Estimated by a model fitted to DFT

| crystal | space group | case | method | result |
|---|---|---|---|---|
| monoclinic HfO2 | P21/c | P on O's site next to interstitial O | ML-estimated HSE06 | association energy (energy released on pairing) for P_O⁻¹ + Oᵢ⁰ → (P_O–Oᵢ)⁻¹ 2.18 eV |
| monoclinic ZrO2 | P21/c | Al on Zr's site next to Be on Zr's site | ML-estimated HSE06 | association energy (energy released on pairing) for Al_Zr⁰ + Be_Zr⁰ → (Al_Zr–Be_Zr)⁰ 1.41 eV |
| rhombohedral LaAlO₃ | - | complex of a La monovacancy and W substituting for La | ML-estimated HSE06 | association energy (energy released on pairing) for W_La⁰ + V_La⁻³ → (W_La–V_La)⁻³ 0.23 eV |
| c-BN | - | complex of Nb substituting for B and Br substituting for N | ML-predicted HSE06 | association energy (energy released on pairing) for Br_N⁺² + Nb_B⁰ → (Br_N–Nb_B)⁺² 1 eV |
| 2H-MoS₂ | P6₃/mmc | complex of Ti substituting for Mo and Mg substituting for Mo | ML-estimated HSE06 | association energy (energy released on pairing) for Mg_Mo⁻² + Ti_Mo⁻¹ → (Mg_Mo–Ti_Mo)⁻³ -0.37 eV |
| wurtzite BeO | - | complex of vanadium at an interstitial site and Sc substituting for Be | ML-HSE06 | association energy (energy released on pairing) for Sc_Be⁻¹ + vanadiumᵢ⁰ → (Sc_Be–vanadiumᵢ)⁻¹ 2.72 eV |
| CaF2 | Fm-3m | Sr on Ca's site next to interstitial F | surrogate HSE06 | association energy (energy released on pairing) for Sr_Ca⁰ + Fᵢ⁻¹ → (Sr_Ca–Fᵢ)⁻¹ 0.27 eV |
| beta-Si3N4 | P63/m | Sn on Si's site next to Ti on Si's site | surrogate HSE06 | association energy (energy released on pairing) for Sn_Si⁻² + Ti_Si⁰ → (Sn_Si–Ti_Si)⁻² 0.45 eV |
| alpha-Al₂O₃ | - | complex of Si substituting for Al and P substituting for O | ML-HSE06 | association energy (energy released on pairing) for P_O⁰ + Si_Al⁺¹ → (P_O–Si_Al)⁺¹ 0.6 eV |
| zinc-blende Si₀.₅Ge₀.₅ | - | complex of Li at an interstitial site and Pd substituting for Si, ordered arrangement of the alloy atoms | surrogate HSE06 | association energy (energy released on pairing) for EF at the VBM 0.14 eV |
| C | Fd-3m | complex of a substitutional Te dopant and a substitutional As dopant | ML-HSE06 | association energy (energy released on pairing) for As_C⁰ + Te_C⁰ + e⁻ → (As_C–Te_C)⁻¹ 1.7 eV |
| 4H-SiC | - | complex of Sn substituting for C and P substituting for Si | surrogate HSE06 | association energy (energy released on pairing) for neutral defects 0.54 eV |